Estimated by a model fitted to DFT

According to estimated r2SCAN+rVV10, K(110) on an Y2Ti2O7(110) substrate (remark: this method failed a lab check: work of separation) has a work of separation W_sep of 0.9 J/m².
At the estimated r2SCAN+rVV10 level, P6/mmm LaZn5(0001) on P42/mnm TiO2(101) (remark: this method failed a lab check: work of separation) shows a work of separation W_sep of 1.6 J/m².